Estimated by a model fitted to DFT

formula & symmetry & case & method & remark & result \\
\hline
corundum (Al2O3) & - & nitrogen replacing an oxygen atom next to a cobalt interstitial & ML-estimated HSE06 & shallow levels aren't counted & energy of the 0/-1 transition above the valence band top 7.3 eV \\
rutile GeO2 & - & Sb_Ge-Y_Ge complex & ML-predicted HSE06 & shallow levels aren't counted & energy of the +1/0 transition above the valence band top 0.34 eV \\
cubic Y2O3 & Ia-3 & Zn_Y-V_O pair & ML-estimated HSE06 & shallow levels aren't counted & transition level above valence band (-2/-3) 5.41 eV \\
polar orthorhombic HfO2 & - & Ta at a Hf site paired with a N_i interstitial & ML-predicted HSE06 & shallow levels aren't counted & transition level above valence band (-3/-4) 5.47 eV \\
β-Ga2O3 & - & Si-on-Ga substitution directly beside the C-on-Ga substitution & ML-HSE06 & shallow levels aren't counted & +3/+2 thermodynamic level (from VBM) 0.17 eV \\
HfZrO4 & Pc & 1NN complex of Y substituting for Hf with one S atom in place of a host O atom, an ordered alloy & ML-predicted HSE06 & shallow levels aren't counted & +3/+1 thermodynamic level (from VBM) 1.7 eV \\
hexagonal La2O3 & - & vacancy left by a missing O atom next to substitutional Mo on the La site & ML-predicted HSE06 & shallow levels aren't counted & transition level for -3/-4 relative to the VBM 5.11 eV \\
orthorhombic Si2N2O & - & nearest-neighbor pair of Sr in place of one Si atom and Re on the Si site & surrogate HSE06 & shallow levels aren't counted & location of ε(+1/0) above the valence band edge 1.62 eV \\
rock-salt MgO & - & selenium in place of one oxygen atom beside sodium at a magnesium site & ML-predicted HSE06 & shallow levels aren't counted & thermodynamic +1/0 level above the valence band 1.29 eV \\
wurtzite AlN & - & one As atom in place of a host N atom and Sc at a site normally held by Al side by side & surrogate HSE06 & shallow levels aren't counted & transition level above valence band (+3/+2) 0.55 eV \\
Si-I & - & interstitial Co paired with substitutional Pt on the Si site at nearest-neighbour distance & ML-estimated HSE06 & shallow levels aren't counted & energy of the +1/0 transition above the valence band top 0.48 eV \\
monoclinic ZrO2 & - & Fe_Zr-H_i complex & ML-estimated HSE06 & shallow levels aren't counted & +1/0 level, VBM-referenced 1.05 eV \\